Machine-learning estimates, not calculations

zinc-blende GaAs (space group F-43m), barium replacing a gallium atom next to silicon at a gallium site; ML-predicted HSE06 (remark: shallow levels aren't counted); energy of the +2/+1 transition above the valence band top: 0.01 eV
monoclinic HfO2 (space group P21/c), Na at a Hf site paired with Sn in place of one Hf atom; surrogate HSE06 (remark: shallow levels aren't counted); ε(+1/0) referenced to the valence band edge: 0.59 eV
diamond (C), complex of a single Li interstitial and the Cl-on-C substitution at nearest-neighbour separation; ML-estimated HSE06; association energy for Cl_C(0) + Li_i(0) → Cl_C–Li_i(0): 3.98 eV
quartz (SiO2) (space group P3221), nearest-neighbor pair of a C_i interstitial and substitutional Ge on the Si sublattice; ML-estimated HSE06 (remark: shallow levels aren't counted); E_C − ε(-1/-2): 1.98 eV
alpha-Al2O3 (space group R-3c), first-neighbour pair formed by interstitial Co and Nb at a site normally held by Al; ML-predicted HSE06; binding energy (positive if they attract) (Nb_Al(-2) + Co_i(-1) → Nb_Al–Co_i(-3)): 1.26 eV
SiGe, ordered as zinc blende (the real alloy is random), Cu interstitial adjacent to an extra F atom between lattice sites; estimated HSE06; binding energy for Cu_i(+1) + F_i(+1) → Cu_i–F_i(+2): -0.06 eV
rhombohedral LaAlO3, Na at a site normally held by La as a nearest neighbour of a vacancy left by a missing La atom; ML-HSE06; binding energy (positive if they attract) (Na_La(-2) + v_La(-1) → Na_La–v_La(-3)): 0.32 eV
SnO2 (space group P42/mnm), 0 state of the Ge interstitial, rutile; ML-estimated HSE06; migration barrier: 0.68 eV
baddeleyite (ZrO2), B_Zr-Cd_Zr pair; estimated HSE06; complex binding energy, B_Zr(-1) + Cd_Zr(-2) → B_Zr–Cd_Zr(-3): 0.14 eV
bixbyite Y2O3, nearest-neighbour configuration of C on the Y sublattice and the Zr-on-Y substitution; ML-estimated HSE06 (remark: shallow levels aren't counted); thermodynamic charge transition level (+2/0) from the valence band: 3.87 eV
alpha-quartz GeO2, C_i defect as a nearest neighbour of Sn substituting for Ge; ML-HSE06; reaction energy gain for Sn_Ge(0) + C_i(-2) → Sn_Ge–C_i(-2): 0.83 eV
germanium, +2 state of the interstitial Cr atom; ML-estimated r2SCAN; energy barrier for diffusion (excluding formation): 0.58 eV